Surrogate-model predictions

With ML-predicted HSE06, we obtain for a complex of a vacancy on the Ga site and a N interstitial in wurtzite GaN (space group P63mc) a binding energy (positive if they attract) (between neutral defects) of 4.8 eV. With ML-HSE06, we obtain for Ge on Si's site next to interstitial H in 3C-SiC (remark: shallow levels aren't counted) a +1/-1 level, VBM-referenced of 1.85 eV. Calculations on Zn migration by the interstitial mechanism in Si3N4 (space group P63/m) (β-phase, charge +2) with ML-r2SCAN yield a migration barrier of 0.05 eV. Calculations on a vacant Ge site in the first coordination shell of interstitial Mn in germanium with ML-HSE06 (remark: shallow levels aren't counted) yield a transition level for -1/-2 relative to the VBM of 0.66 eV. Calculations on a single Al atom replacing Ga directly beside an extra H atom between lattice sites in zinc-blende GaAs with surrogate HSE06 yield a binding energy of the pair in charge state -1 of 0.24 eV. With surrogate HSE06, we obtain for the nearest-neighbour configuration of a single O atom replacing Ge and S occupying one O site in quartz-type GeO2 (remark: shallow levels aren't counted) a transition level above valence band (0/-1) of 4.23 eV. Calculations on a Hf_Al substitution next to Li on the Al site in sapphire (Al2O3) with surrogate HSE06 (remark: shallow levels aren't counted) yield a -1/-2 ionization level above the VBM of 7.73 eV. Calculations on one Bi atom in place of a host Si atom with substitutional Ag on the Si site as its nearest neighbour in diamond cubic Si with surrogate HSE06 yield a binding energy (positive if they attract) (Ag_Si(0) + Bi_Si(+1) → Ag_Si–Bi_Si(+1)) of 0.38 eV.